K₂TiF₆ (P6₃mc) by ML-HSE06 -> ε_∞ 2.11
LiTmThO₄ (Pnma) by ML-HSE06 -> ε_∞ 3.74